ML-r2SCAN+U gives a (010)-oriented surface of VSmO4 (Pnma, No. 62) (from the bulk band edges) (remark: 4f levels left out) an IP of 7.9 eV.
ML-HSE06 predicts that a (010)-oriented surface of AgMgPO4 (Cmcm, No. 63) (from the bulk band edges) has an IP of 7.7 eV.
ML-r²SCAN predicts that a (011)-oriented surface of Sr3(CO3)Cl4 (Pnma, No. 62) (from the bulk band edges) has an IP of 7.1 eV.
ML-r²SCAN predicts that a (101)-oriented surface of ordered RaZr0.75Ti0.25O3 (P4/mmm, No. 123) (from the bulk band edges) has an IP of 5.1 eV.
ML-HSE06 gives the (1-11) surface of NaTlGa2Te4 (P-1) (from the bulk band edges) an IP of 5.3 eV.
ML-r2SCAN+U+rVV10 predicts that a (11-3)-oriented surface of CaFeScO4 (P2_1/c, No. 14) (from the bulk band edges) has an IP of 5.9 eV.
ML-HSE06 predicts that a (110)-oriented surface of Ca3BiN (Pm-3m, No. 221) (from the bulk band edges) has an IP of 1.9 eV.
ML-HSE06 gives the (210) surface of Fe(SO3)F (P-43m) (from the bulk band edges) an IP of 8.5 eV.
ML-r²SCAN gives the (110) surface of CdZnO2 (Pna21) (from the bulk band edges) an IP of 5.9 eV.
ML-HSE06 predicts that a (100)-oriented surface of Zn2GeP4 (Pnma, No. 62) (from the bulk band edges) has an IP of 5.4 eV.
ML-r²SCAN gives a (0001)-oriented surface of SrCaLa2ZnW2O12 (R-3, No. 148) (from the bulk band edges) an IP of 5.3 eV.
ML-HSE06 gives a (01-11)-oriented surface of ordered Cs1.5K0.5MoO4 (P-3m1, No. 164) (from the bulk band edges) an IP of 6.3 eV.
ML-HSE06 predicts that a (011)-oriented surface of Ca2GeO4 (P2_1/c, No. 14) (from the bulk band edges) has an IP of 7.1 eV.
ML-r2SCAN+U predicts that the (110) surface of CoMn2V3(PO4)6 (Pna21) (from the bulk band edges) has an IP of 7.0 eV.
ML-r2SCAN+rVV10 gives a (110)-oriented surface of TaF5 (C2/c, No. 15) (from the bulk band edges) an IP of 11.0 eV.
ML-HSE06 predicts that a (001)-oriented surface of Sm2SCl4 (C2/c, No. 15) (from the bulk band edges) (remark: 4f levels left out) has an IP of 7.6 eV.
ML-r²SCAN gives a (110)-oriented surface of MgAl3GeN5 (Pc, No. 7) (from the bulk band edges) an IP of 5.7 eV.
ML-HSE06 predicts that a (001)-oriented surface of Hf2TeO6 (P4_2/mnm, No. 136) (from the bulk band edges) has an IP of 5.7 eV.
ML-HSE06 predicts that the (001) surface of SrCoOS (Amm2) (from the bulk band edges) has an IP of 5.3 eV.
ML-HSE06 gives a (211)-oriented surface of Mg6SbPN2 (Fm-3m, No. 225) (from the bulk band edges) an IP of 4.4 eV.
ML-r²SCAN gives a (010)-oriented surface of CaTa6O16 (Amm2, No. 38) (from the bulk band edges) an IP of 6.9 eV.
ML-r²SCAN gives a (100)-oriented surface of SbOBr (P2_1/c, No. 14) (from the bulk band edges) an IP of 6.7 eV.
ML-r2SCAN+rVV10 predicts that a (010)-oriented surface of pseudo-hollandite TlCr5Se8 (from the bulk band edges) has an IP of 5.3 eV.
ML-r²SCAN gives the (10-11) surface of InAlO3 (R-3) (from the bulk band edges) an IP of 7.7 eV.
ML-r²SCAN predicts that a (011)-oriented surface of ordered Zr0.5Ti0.5Zn2O4 (Pnma, No. 62) (from the bulk band edges) has an IP of 6.2 eV.
ML-r²SCAN predicts that the (100) surface of In2SnO4 (C2/c) (from the bulk band edges) has an IP of 5.1 eV.
ML-r²SCAN gives a (110)-oriented surface of PbTiO3 (P2/c, No. 13) (from the bulk band edges) an IP of 6.2 eV.
ML-r²SCAN predicts that a (102)-oriented surface of ordered CuIn0.5Ga0.5Te2 (I-42m, No. 121) (from the bulk band edges) has an IP of 4.8 eV.
ML-HSE06 predicts that a (010)-oriented surface of Cu2ZnO3 (Pmmn, No. 59) (from the bulk band edges) has an IP of 6.1 eV.
ML-r²SCAN predicts that a (100)-oriented surface of Hf7MgMo2N14 (P-1, No. 2) (from the bulk band edges) has an IP of 5.0 eV.
ML-r²SCAN predicts that a (201)-oriented surface of La2PbS4 (Cmmm, No. 65) (from the bulk band edges) has an IP of 5.1 eV.
ML-r²SCAN predicts that a (110)-oriented surface of RhPTe (Pca2_1, No. 29) (from the bulk band edges) has an IP of 5.1 eV.